Values estimated by a neural network for real and hypothetical materials (not calculations).

orthorhombic GeS2 in Cmc2_1 by ML-r2SCAN+rVV10 -> hole effective mass 1.13 m_0
Se10H16F6N10O2Si in P-1 by ML-r2SCAN+rVV10 -> hole effective mass 3.3 m_0
Li4CrCo2AuO8 in Cmc21 by ML-r2SCAN+U -> hole effective mass 7.4 m_0
orthorhombic Sr2TaO3N in Immm by ML-r2SCAN meta-GGA -> hole effective mass 0.42 m_0
triclinic C21H24O11 in P1 by an ML model of a calculation of effective masses (r2SCAN on HSE06's structure, without spin-orbit coupling) -> average hole effective mass 13.6 m_0
monoclinic TlIn3S5 in P2_1/m by ML-r2SCAN meta-GGA -> hole effective mass 1.27 m_0
monoclinic Cs3SnTe3 in C2/c by ML-r2SCAN+rVV10 -> hole effective mass 1.76 m_0
RbKGeSeS2 in C2/m by ML-r2SCAN+rVV10 -> hole effective mass 1.83 m_0